Every entry in this file is a machine-learned estimate of what the listed functional would return, not a calculated or measured result. Some random noise has been added.

Surrogate r²SCAN+rVV10 | Ir(111) on KCl(001) with H at 9.3 atoms per nm² where the two meet (remark: this method failed a lab check: a work of adhesion's change between two substrates) | relaxed separation work | 0.6 J/m²
Next is tetragonal zirconia-type ZrO₂(101) covered first with an amount of H equivalent to 0.47 ML and then with Ni(001) (remark: not checked against measurements), where surrogate DFT-r2SCAN puts the impurity-modified work of separation at 0.94 J/m².
The surrogate DFT-r2SCAN number for the work of adhesion (energy per area to part the interface into relaxed surfaces, leaving the impurity where the energy is lower) of Nb(110) on MgO(001) with H at 5.7 atoms per nm² where the two meet (remark: not checked against measurements) is about 0.5 J/m².
Entry for an overlayer of Cu(111) on LiF(110) with S impurities at 8.1e14 cm⁻² at the buried interface (remark: not checked against measurements): surrogate DFT-r2SCAN interfacial work of separation (both surfaces relaxed, impurity retained by the one that binds it more strongly) = 0.2 J/m².
Property: relaxed work of adhesion; system: the Cu₃Au(111)/IrO₂(110) boundary decorated with a sheet density of 4.2e14 S atoms per cm² (remark: this method has passed no lab check, and failed one on pairs that react); surrogate r²SCAN+rVV10 value: about 1.6 J/m².
Going by surrogate r²SCAN+rVV10, the relaxed separation work (lower of the values for leaving the impurity on the film or on the substrate) for Zn(0001) deposited over a sheet density of 2.4e14 Cl atoms per cm² on NbB(111) (remark: this method has passed no lab check, and failed one on pairs that react) should be 1.5 J/m².
Entry for Ta(110) deposited over Mn impurities at 3.1e14 cm⁻² on WSi₂(101) (remark: this method has passed no lab check, and failed one on pairs that react): surrogate r²SCAN+rVV10 relaxed work of adhesion = about 4.31 J/m².
Applied to the Ca(111)/ScB₂(101̄1) junction incorporating B at 1.56 monolayer coverage (remark: not checked against measurements), surrogate DFT-r2SCAN gives the relaxed work of separation (impurity left on the energetically preferred surface) as 2.0 J/m².
Using surrogate DFT-r2SCAN, we find that the relaxed work of separation (cost per unit area of detaching the film, with the impurity on the more favourable face) for TiN(001) bonded to Hf-terminated SrHfO₃(101) with 10.5 atoms of N per square nanometre in between (remark: not checked against measurements) is 0.0 J/m².
